Task: estimate the ML-r2SCAN result for orthorhombic ZnNi₂RuMg₂Ca₃ (space group Amm2).
Answer: ρ × λ (best axis) 17 ×10⁻¹⁶ Ω m²

Task: estimate the ML-r2SCAN result for Ac8Br3NS4 (space group R-3m).
Answer: ρ × λ (best axis) 32 ×10⁻¹⁶ Ω m²

Q: What does ML-r2SCAN give for orthorhombic Y₃CAl (space group Cmmm)?
A: The ρ × λ (best axis) is 56 ×10⁻¹⁶ Ω m².

Q: What does ML-r2SCAN give for tetragonal MgN₄Rh₅ (space group P4/mmm)?
A: The ρ × λ (best axis) is 7 ×10⁻¹⁶ Ω m².

Q: What does ML-r2SCAN give for tetragonal PtFe₂Zr₃ (space group P4/mmm)?
A: The ρ × λ (best axis) is 10 ×10⁻¹⁶ Ω m².

Task: estimate the ML-r2SCAN result for tetragonal GaZn₂Y₅ (space group I4/mcm).
Answer: ρ × λ (best axis) 27 ×10⁻¹⁶ Ω m²

Task: estimate the ML-r2SCAN result for orthorhombic ScN₃ (space group Cmcm).
Answer: ρ × λ (best axis) 12 ×10⁻¹⁶ Ω m²

Q: What does ML-r2SCAN give for PdFe5Sb2 (space group Immm)?
A: The ρ × λ (best axis) is 12 ×10⁻¹⁶ Ω m².

Q: What does ML-r2SCAN give for monoclinic NbCr (space group P2₁/m)?
A: The ρ × λ (best axis) is 9 ×10⁻¹⁶ Ω m².

Task: estimate the ML-r2SCAN+rVV10 result for rhombohedral GaY₂Si (space group R3m).
Answer: ρ × λ (best axis) 17 ×10⁻¹⁶ Ω m²

Q: What does ML-r2SCAN+rVV10 give for PrHf5Te2Se9 (space group C2/m)?
A: The ρ × λ (best axis) is 32 ×10⁻¹⁶ Ω m².

Q: What does ML-r2SCAN give for orthorhombic Pt₂Sr₂Ge (space group Immm)?
A: The ρ × λ (best axis) is 9 ×10⁻¹⁶ Ω m².

Q: What does ML-r2SCAN give for tetragonal AuAgY (space group P4/nmm)?
A: The ρ × λ (best axis) is 17 ×10⁻¹⁶ Ω m².

Task: estimate the ML-r2SCAN result for monoclinic In₂AuSr₈ (space group C2/m).
Answer: ρ × λ (best axis) 39 ×10⁻¹⁶ Ω m²

Q: What does ML-r2SCAN give for monoclinic Tl₁₃Al₁₃Tb₈ (space group C2/m)?
A: The ρ × λ (best axis) is 26 ×10⁻¹⁶ Ω m².

Task: estimate the ML-r2SCAN result for Co3Te4 (space group C2/m).
Answer: ρ × λ (best axis) 28 ×10⁻¹⁶ Ω m²

Q: What does ML-r2SCAN give for La2Pd8As (space group Amm2)?
A: The ρ × λ (best axis) is 17 ×10⁻¹⁶ Ω m².

Task: estimate the ML-r2SCAN result for tetragonal SbCu₃Zn₂ (space group P4/mmm).
Answer: ρ × λ (best axis) 9 ×10⁻¹⁶ Ω m²

Task: estimate the ML-r2SCAN result for orthorhombic PtRu₂Y₂ (space group Cmcm).
Answer: ρ × λ (best axis) 10 ×10⁻¹⁶ Ω m²

Q: What does ML-r2SCAN give for orthorhombic In₂Ag₅La (space group Pnma)?
A: The ρ × λ (best axis) is 17 ×10⁻¹⁶ Ω m².

Task: estimate the ML-r2SCAN+rVV10 result for monoclinic NiNb₂S₆ (space group C2/m).
Answer: ρ × λ (best axis) 27 ×10⁻¹⁶ Ω m²

Task: estimate the ML-r2SCAN result for orthorhombic Ga₈Co₃Dy₃ (space group Immm).
Answer: ρ × λ (best axis) 24 ×10⁻¹⁶ Ω m²

Q: What does ML-r2SCAN give for LaReZn (space group P4/nmm)?
A: The ρ × λ (best axis) is 13 ×10⁻¹⁶ Ω m².

Q: What does ML-r2SCAN give for tetragonal Ru₉Si₄B₂ (space group I-42m)?
A: The ρ × λ (best axis) is 13 ×10⁻¹⁶ Ω m².